Rough figures, taken from calculations and perturbed at random

The V_{O}–Ta_{Hf} center in ordered Hf0.5Zr0.5O2 in Pc, #7 (alloy with ordered site occupancy) was studied in approximate HSE, where its pairing energy (energy cost of separating the pair) for Fermi level at the host's own trapped hole's level equals 0.03 eV.
Mg on Hf's site next to Sr on Hf's site in monoclinic HfO2 in P21/c was studied in approximate HSE (remark: the host may rearrange around Mg_Hf–Sr_Hf(0); the host may rearrange around Sr_Hf(0)), where its pairing energy (energy cost of separating the pair) for neutral defects equals 1.55 eV.